Estimated by a model fitted to DFT

Compound, Symmetry, System, Functional, Remark, Ε(+1/0) referenced to the valence band edge [eV]
β-Si3N4, P63/m, complex of Ga on the Si site and Mg substituting for Si, ML-HSE06, shallow levels aren't counted, 0